Estimates for ideal, clean interfaces

Compound	Functional	Remark	Result
fluorite-type NiSi2 (111)/orthorhombic SrZnO2 (001) stack	estimated r2SCAN+rVV10	this method failed a lab check: work of separation	work of separation (WoS) 1.82 J m⁻²
Pd(111) on N-ended Ti3AlN(111) (antiperovskite structure)	estimated r2SCAN+rVV10	this method has passed no lab check, and failed one on pairs that react	interfacial cleavage energy 3.72 J m⁻²
trigonal SrMg2As2 (10-11)/orthorhombic BaI2 (001) stack	estimated r2SCAN+rVV10	-	work of separation (WoS) 0.33 J m⁻²
trigonal Te (10-10)/trigonal BaZnO2 (10-10) stack	estimated r2SCAN+rVV10	-	work of separation (WoS) 0.67 J m⁻²
Fd-3m YPt2(110) on Fm-3m CsH(110)	estimated r2SCAN+rVV10	this method failed a lab check: work of separation	work of separation (WoS) 1.46 J m⁻²
P63/mmc YCuO2(10-10) on P-3m1 TiS2(0001)	estimated r2SCAN+rVV10	-	work of separation (WoS) 0.6 J m⁻²
β-Mo2N (100)/tetragonal MnAl (201) stack	estimated r2SCAN+rVV10	-	work of separation (WoS) 3.09 J m⁻²
Fm-3m Pt(111) on Fm-3m Rb2PbCl6(111)	estimated r2SCAN+rVV10	this method failed a lab check: work of separation	work of separation (WoS) 1.12 J m⁻²
tetragonal CuMnAs (100)/cubic MgS (100) stack	estimated r2SCAN+rVV10	this method failed a lab check: work of separation	work of separation (WoS) 0.62 J m⁻²
RuAl (110)–Pd-ended delafossite-structured PdCoO2 (0001) interface	estimated r2SCAN+rVV10	this method has passed no lab check, and failed one on pairs that react	interfacial cleavage energy 4.95 J m⁻²
monoclinic Pd7Se2 (10-1)/tetragonal WO3 (001) stack	estimated r2SCAN+rVV10	this method failed a lab check: work of separation	work of separation (WoS) 0.73 J m⁻²
Pm-3m ZrIr3(100) on P-43m Cu3VSe4(100)	estimated r2SCAN+rVV10	this method failed a lab check: work of separation	work of separation (WoS) 2.21 J m⁻²